compound, symmetry, method, predicted band gap with spin-orbit coupling [eV]
LaCa2MnH8, P-3m1, ML-HSE06, 1.8